Compound	Space group	System	Functional	Formation energy [eV]
Ge2Mn2O11Si2	Cm, No. 8	neutral oxygen monovacancy, under oxygen-rich conditions	ML-r²SCAN+U	2.63